# Output of a DFT surrogate for materials that may not exist (not first-principles results)

ML-r²SCAN run on a-SiO₂/a-HfO₂ (oxide layer: 50% Mo + 50% Sn) (remark: a learned potential made the glass; this method failed a lab check; the HfO2 is largely crystalline) finished: Vt shift = -0.174 V